Values estimated by a neural network for real and hypothetical materials (not first-principles results).

When amorphous (SiO2)0.518(MgO)0.446(P2O5)0.036 is calculated with ML-r2SCAN+rVV10 (remark: a learned potential made the glass), the elastic modulus is 86 GPa.